| Formula | Symmetry | Case | Method | Remark | Result |
|---|---|---|---|---|---|
| ZnxCd1−xS (x = 0.625)/GaAs1−xPx (x = 0.5625) grown on GaAs(001) | - | - | ML-HSE06+SOC | this method failed a lab check | hole barrier from the first layer into the second -1.3 eV |
| BiIr3S6 | P-31c | - | ML-r²SCAN | - | bulk modulus 92 GPa |
| Sc3MgBi4 | I4/mmm | - | ML-r²SCAN | - | predicted band gap 0.0 eV |
| TiN | Fm-3m | (100) surface | ML-r²SCAN | - | adsorption energy of H by r2SCAN 0.2 eV |
| CsSnSe2P | P-1 | (001)-oriented surface | ML-r2SCAN+rVV10 | - | ionization potential 4.1 eV |
| CsGa3Te4 | P2/m | - | ML-r2SCAN+rVV10 | - | bulk modulus 19 GPa |
| amorphous Ti65La28Ge7 oxide | - | - | ML-r2SCAN with HSE06's shift | a learned potential made the glass; this method failed a lab check | predicted Tauc gap 4.3 eV |
| Fe(SeO4)F | C2/c | (001)-oriented surface, from the bulk band edges | ML-HSE | - | ionization potential 10.6 eV |
| ordered Ga0.875Al0.125Sb | F-43m | Nb at the Ga position (Nb_Ga) | ML-r2SCAN+rVV10 with HSE06 band edges | further charges may be stable | transition level above valence band (+1/0) 0.2 eV |
| Na4US5 | I4/m | (001) surface, from the bulk band edges | ML-r²SCAN | - | ionization potential 5.1 eV |
| CsGaSi3P4 | P21/m | Cs vacancy (V_Cs) | ML-HSE | further charges may be stable | transition level above valence band (+1/0) 0.0 eV |
| Zn3Re8Te16 | P-1 | (001) surface | ML-r2SCAN+rVV10 | - | surface energy 0.3 J/m² |
| Ti4ON4 | Cmcm | - | ML-r²SCAN | without LO-TO splitting | top optical phonon 710 cm⁻¹ |
| amorphous SiNaOxNy (Si:Na = 53:47, O:N = 80:20) | - | - | ML-r2SCAN+rVV10 | a learned potential made the glass | formation energy -2.4 eV/atom |
| single-layer gallium selenide on a zirconium silicon selenide electrode | - | - | ML-r2SCAN+rVV10 with HSE06 band edges | this method failed a lab check | electron barrier 1.6 eV |
| Zn3VN4 | I4/mmm | - | ML-r²SCAN | - | predicted band gap 0.0 eV |
| ScTi2N | Cmmm | Ti and Sc on each other's sites, charge: 0 | ML-r²SCAN | - | energy to exchange two nearby atoms 0.6 eV |
| CsAsS3 | Cmce | - | ML-r²SCAN | - | mean linear thermal expansion at 300 K 33 ppm/K |
| P | R-3m | As at infinite dilution | ML-r2SCAN+rVV10 | - | heat of solution from its element 0.4 eV |
| RbGeSbO5 | Pna21 | (210) surface, from the bulk band edges | ML-HSE | - | ionization potential 8.1 eV |
| Ba5Sr4Ca2Ir3 | P-3m1 | - | ML-r²SCAN | - | shear modulus 8 GPa |
| GaN/Mg0.375Zn0.625O on AlN(10−10) | - | - | ML-HSE06+SOC | this method failed a lab check | electron barrier from the first layer into the second 0.1 eV |
| Ca4SeCl6 | P63mc | (10-10) surface, from the bulk band edges | ML-HSE | - | ionization potential 6.8 eV |
| AgMnFeF6 | P321 | migration of the Ag interstitial, ion charge: 1, path: the easiest | ML-HSE06 on a learned potential's paths | - | migration barrier 0.1 eV |